Estimates for ideal, clean interfaces

Crystal  Functional  Work of separation per unit area [J m⁻²]
hexagonal Ti(0001) deposited on Td-WTe₂(001)  ML-estimated r2SCAN+rVV10  1.86